compound  space group  case  method  remark  result
amorphous B64Al25Ge7P4 oxide  -  -  ML-r²SCAN with HSE06's shift  a learned potential made the glass; this method failed a lab check  estimated Tauc optical gap 6.37 eV
Cd3WN4  Pmn21  (010) surface  ML-DFT-r2SCAN  -  valence band maximum below the vacuum level 5.04 eV
KErGeSe2S2  P21/c  -  ML-DFT-r2SCAN  -  modulus of rigidity 14.0 GPa
Sm3RuGa3  Cmcm  -  ML-r²SCAN+rVV10  -  bulk modulus B$_{0}$ 81 GPa
CuHgBr$_{4}$  #14  -  ML-r²SCAN+rVV10  -  estimated band gap 0.89 eV
a-Si–S (26 at.% Si and 74 at.% S)  -  -  ML-r²SCAN+rVV10  a learned potential made the glass  formation energy per atom (E$_{form}$) -0.50 eV/atom
a-Hf$_{0.71}$Zr$_{0.11}$Lu$_{0.1}$Ti$_{0.08}$O$_{x}$  -  -  ML-r²SCAN+rVV10  a learned potential made the glass  ρ 8.64 g/cm^3
In$_{2}$GaN$_{3}$  #169  -  ML-DFT-r2SCAN  without LO-TO splitting  top zone-centre optical mode 669 cm⁻¹
K$_{2}$BiPuS$_{4}$  #10  -  ML-r²SCAN+rVV10  -  average electron effective mass 11.9 mₑ
amorphous Ba76Al24 oxynitride with 71% N  -  -  ML-r²SCAN with HSE06's shift  a learned potential made the glass; this method failed a lab check  estimated Tauc optical gap 2.36 eV
Fe$_{8}$O$_{7}$  #8  for T = 300 K  ML-DFT-r2SCAN  -  isotopically pure lattice thermal conductivity 4.3 W/mK
C$_{6}$H$_{4}$N$_{2}$S$_{3}$ (1 $\bar{2}$ 1)  #2  -  ML-r²SCAN+rVV10  -  valence band maximum below the vacuum level 5.34 eV